Estimates, from a fitted model

# ML-estimated Debye temperature [K]; ML-estimated shear modulus [GPa]; ML-estimated Young's modulus [GPa]; ML-estimated enthalpy of formation ΔH_f [eV/atom]
Ge0.41Ta0.59 is 348 102 262 -0.38
YbLu2Al10 is 391 59 142 -0.37
CePtSi6 is 386 58 151 -0.52
cubic Mn3IrGa [P213, No. 198] is 388 76 194 -0.27
La3Pd20Bi6 is 196 31.2 90 -0.54
Mn2.66Rh5B1.6P0.4 is 361 88 227 -0.47
NiPb3 is 137 17.1 48.1 0.01
Sr5As3 is 229 22.9 55 -1.19
Ti4Pt2O is 318 77 205 -1.42
Fe6W6N is 394 125 332 -0.04
NiPt4Sn is 241 65 181 -0.30
CaFe4Ge8 is 380 62 157 -0.19
La6SnSe8 is 228 29.5 76 -2.11
cubic ZnTiS2Sb2 [F-43m, No. 216] is 296 36.4 92 -0.79
LiAl0.6Pd0.4 is 365 29.7 75 -0.46
LaRh4Sb12 is 263 52 131 -0.47